Q: What does ML-r²SCAN give for SeNiPtSb₂ (I4̄m2, no. 119)?
A: The E_f is -0.3 eV atom⁻¹.

Task: estimate the ML-r2SCAN+rVV10 result for Sr₅Sb₂S₂ (Cmce, no. 64) (at a temperature of 300 K).
Answer: lattice thermal conductivity without isotope scattering 1.0 W m-1 K-1

Task: estimate the ML-r²SCAN result for Sr₄Au₇ intermetallic (R3̄m, no. 166).
Answer: electron-phonon resistivity at 300 K 26 μΩ·cm

Q: What does ML-r2SCAN+rVV10 with HSE06 band edges give for iodine incorporated on the tellurium sublattice (I_{Te}) in magnesium tellurite molybdate (MgMoTeO₆) (P2₁2₁2, no. 18) (in the growth limit that most favours this defect) (remark: further charges may be stable)?
A: The formation energy with the Fermi level at midgap is 0.9 eV.